Neural-network predictions for known or invented materials

| Crystal | Space group | Method | Effective mass of a hole (m*$_{h}$) [m_0] |
|---|---|---|---|
| YZnSbO | P4/nmm | ML-r²SCAN | 0.31 |